Values estimated by a neural network for possibly hypothetical materials (not simulated directly)

| crystal | space group | method | refractive index at 589 nm |
|---|---|---|---|
| TlHgAs3S6 | No. 14 | ML-r2SCAN shifted to the HSE06 gap | 2.99 |